Estimates for ideal, clean interfaces

Q: What does ML-r2SCAN+rVV10 give for the NbN (110)/Au (001) interface (remark: this method has passed no lab check, and failed one on pairs that react)?
A: The work of separation (WoS) is 2.54 J m-2.

Q: What does ML-r2SCAN+rVV10 give for the cubic Bi2Ru2O7 (111)/cubic Pd (111) interface?
A: The work of interfacial separation is 2.12 J m-2.